However they are worded, all statements below give machine-learned estimates of the named method's results, not calculations or measurements. Some random noise has been added.

ML-r2SCAN+rVV10 predicts the relaxed work of separation for TaB(111) (CrB structure) covered first with S at 1/3 monolayer coverage and then with NiAl(110) (remark: this method has passed no lab check, and failed one on pairs that react) to be 0.8 J/m².
For a single Bi atom replacing Ge with the Br_Ge substitutional defect as its nearest neighbour in germanium (remark: all defects neutral), the ML-HSE06 pairwise binding energy is 1.26 eV.
At the ML-r2SCAN level, the interface segregation energy (lowest-energy interface site minus semiconductor bulk site) for the LaRh2/SiGe(001) heterointerface hosting an interstitial Mo atom (remark: an idealized interface) is -1.4 eV.
With ML-r2SCAN+rVV10, the film-substrate work of separation (including relaxation, with the impurity remaining on the surface where it is more stable) for Ag(111) deposited over S at a coverage of 0.85 ML on wolframite-type InTaO4(010) (remark: this method failed a lab check: a work of adhesion's change between two substrates) is 0.4 J/m².
Density functional theory with ML-HSE06 puts the association energy (energy released on pairing, with all species neutral) for Fe substituting for Zn and substitutional H on the S site side by side in zinc-blende ZnS at 2.1 eV.
Using ML-HSE06, we find that the defect-pair binding energy (all species neutral, positive for attraction) for one Mn atom adsorbed on the sheet and Ta at a site normally held by Mo on neighbouring sites in monolayer MoS2 is 2.3 eV.
With ML-r2SCAN, the separation energy per unit area (after relaxation, impurity kept on the side that minimizes the energy) for W(110) bonded to WO2(111) (tugarinovite structure) with 0.56 ML of Cr in between (remark: not checked against measurements) is 2.0 J/m².
The ML-r2SCAN+rVV10 number for the work of adhesion (energy per area to part the interface into relaxed surfaces, leaving the impurity where the energy is lower) of the Sn(100)/TiSi2(001) (C54 structure) stack with 12.8 atoms/nm² of O between the layers (remark: this method has passed no lab check, and failed one on pairs that react) is 0.45 J/m2.
In the ML-r2SCAN+rVV10 description of a film of Tl(0001) on O-ended delafossite-type PtCoO2(0001) with Cl at a coverage of 0.56 ML at the interface (remark: this method has passed no lab check, and failed one on pairs that react), the work of separation is about 2.34 J/m².
Within ML-HSE06, the binding energy (energy released when two neutral defects form a neutral pair) for substitutional Ta on the Si site adjacent to a vacancy left by a missing Ge atom in SiGe (F-43m) comes to about 2.6 eV.
The interface segregation energy (lowest-energy interface site minus semiconductor bulk site) that ML-r2SCAN assigns to Ga substituting for Si at the buried interface of amorphous Sc0.9Al0.1O1.5-covered Si(001) (remark: an idealized interface; a learned potential made the glass) is 0.52 eV.
